Machine-learning estimates, not calculations

crystal	method	remark	W_sep [J/m2]
Tc(10-10)/δ-NbN(100)	surrogate r2SCAN+rVV10	-	3.34
Nb(110) on TaN-ended TaN(0001) (ε-TaN structure)	surrogate r2SCAN+rVV10	this method has passed no lab check, and failed one on pairs that react	4.16
Tm(10-10)/LaCu2(0001)	surrogate r2SCAN+rVV10	-	2.89
Ti6O(0001)/Pd5B2(201)	surrogate r2SCAN+rVV10	-	4.71
P-3m1 NiTe2(0001) on P3121 BaZnO2(10-10)	surrogate r2SCAN+rVV10	this method failed a lab check: work of separation	0.66
HgCdTe2(001) [zincblende (100)]/MgGeP2(110)	surrogate r2SCAN+rVV10	-	0.38
SrRuO3(100)/CoPt(001)	surrogate r2SCAN+rVV10	-	2.42
Pnma Cr3C2(001) on I4/mmm Y2BiO2(001)	surrogate r2SCAN+rVV10	-	2.74
Cr3C2(001)/MgAl2O4(110)	surrogate r2SCAN+rVV10	this method failed a lab check: work of separation	1.68
YPt2(111)/Au(111)	surrogate r2SCAN+rVV10	-	3.08
MoSi2(110)/HoAs(100)	surrogate r2SCAN+rVV10	-	1.79
Fm-3m Au(110) on P63/mmc InGaO3(10-12)	surrogate r2SCAN+rVV10	this method failed a lab check: work of separation	1.15
ThRh3(111)/Sr2Nb5O9(001)	surrogate r2SCAN+rVV10	-	1.88
AuSn(10-11)/Te2SO7(010)	surrogate r2SCAN+rVV10	this method failed a lab check: work of separation	0.23
Rh(110)/Hf5Al3N(10-10)	surrogate r2SCAN+rVV10	-	5.38
I4/mcm Ni2B(211) on I41md NbP(001)	surrogate r2SCAN+rVV10	-	4.68
Nb4N5(100)/SrPd5(10-10)	surrogate r2SCAN+rVV10	-	2.6
Hf2Si(001)/CoSi2(111)	surrogate r2SCAN+rVV10	-	4.15
FeAs2(101)/PrOI(001)	surrogate r2SCAN+rVV10	-	0.35
Ti(0001)/TiTc(100)	surrogate r2SCAN+rVV10	-	5.77
interface between In(101) and KBr(110) (rock salt structure)	surrogate r2SCAN+rVV10	this method failed a lab check: a work of adhesion's change between two substrates	0.28
Ni3Se2(01-12)/Cu2SnTe3(010)	surrogate r2SCAN+rVV10	-	1.35
NbIr(100)/Mo3Si(110)	surrogate r2SCAN+rVV10	-	5.9
Pm-3m VRh3(111) on R-3m Th3N4(0001)	surrogate r2SCAN+rVV10	this method failed a lab check: work of separation	2.24
interface between Ca(111) and SrHfO3(001) (orthorhombic perovskite structure)	surrogate r2SCAN+rVV10	this method failed a lab check: a work of adhesion's change between two substrates	1.39
Pm-3m SrMg(100) on I4/mcm Mo5Si3(101)	surrogate r2SCAN+rVV10	-	2.39
CsF(100)/BaCu2O2(001)	surrogate r2SCAN+rVV10	-	0.75
Cu(111)/AgScSe2(10-10)	surrogate r2SCAN+rVV10	this method failed a lab check: work of separation	1.58
ScPt3(100)/Ca(110)	surrogate r2SCAN+rVV10	-	3.3
hexagonal Co(0001)/InGaO3(0001)	surrogate r2SCAN+rVV10	this method failed a lab check: work of separation	1.58
I41/amd Mo2N(101) on Fm-3m TiC(100)	surrogate r2SCAN+rVV10	-	3.99
NdS(100)/CuAu3(111)	surrogate r2SCAN+rVV10	-	1.69